Estimates for ideal, clean interfaces

compound & theory & remark & separation work [J/m2] \\
\hline
CoSn$_2$(101) covered by YNi$_2$(111) & estimated r²SCAN+rVV10 & - & 2.8 \\
InGaO$_3$(11$\bar{2}$0) covered by TbAs(100) & estimated r²SCAN+rVV10 & this method failed a lab check: work of separation & 1.8 \\